Surrogate-model predictions for materials that may not exist.

When Mn$_4$TiTe$_4$ in No. 121 (at a temperature of 300 K) is calculated with ML-r2SCAN meta-GGA, the specific-heat-weighted anharmonic phonon linewidth in percent of frequency is 1.5.
We ran ML-r²SCAN+U on FeCuNiPtO$_4$ in No. 92 (at a temperature of 300 K) and found that its specific-heat-weighted anharmonic phonon linewidth in percent of frequency is 2.0.